| formula | space group | method | σ_abs/V for a small spherical nanoparticle in water at λ = 700–1350 nm [μm²/μm³] |
|---|---|---|---|
| Sc3In3As2P | P-62m | ML-DFT-r2SCAN | 4.62 |
| HfZr2Ga2 | P4/mbm | ML-DFT-r2SCAN | 7.13 |
| SrLa2Ga4 | Immm | ML-DFT-r2SCAN | 5.76 |
| Y2Cu | I4/mcm | ML-DFT-r2SCAN | 5.35 |